Output of a DFT surrogate (not first-principles results).

With ML-r2SCAN + spin-orbit coupling, we obtain for dolomite-type SrMgC2O6 a SOC-induced conduction-band spin splitting of 0.0 meV.
Calculations on orthorhombic NpAsS4 (C222_1, no. 20) with ML-r2SCAN shifted to the HSE06 gap yield an estimated energy difference ΔE (absorption onset minus band gap) of 0.112 eV.
Calculations on NbIrSb (Pnma) with ML-r2SCAN meta-GGA yield a B/G of 3.60.
With ML-r2SCAN meta-GGA, we obtain for tetragonal intermetallic Sc3RuAu2 (P4/mmm, no. 123) an ε2^inter(5 eV) of 9.5.
Calculations on orthorhombic intermetallic HfTa5Mn6 (Cmmm, no. 65) with ML-r2SCAN meta-GGA yield a lowest free-carrier plasma energy of 4.40 eV.
Calculations on orthorhombic Ti3Y3Ge4P5 (Immm, no. 71) with ML-r2SCAN meta-GGA yield a single-crystal elastic constant C13 of 56 GPa.
Calculations on tetragonal In16Ge8Te7S (I-42d, no. 122) with ML-r2SCAN+rVV10 yield a basal-plane hole effective mass of 0.51 m₀.
Calculations on trigonal Sr3Fe2MoO9 (strontium iron molybdenum oxide) (P-3m1, no. 164) with ML-r2SCAN meta-GGA yield a F_vib including zero-point energy at 1000 K of -256 meV per atom.